# Surrogate-model predictions (not simulated directly)

formula & symmetry & method & result \\
\hline
Ca2AuGa5 & Cmcm & ML-r2SCAN & reflectance dip wavelength 512 nm \\
Mo2ScO & No. 194 & ML-r2SCAN & net magnetic moment μ 0.00 Bohr magnetons per atom \\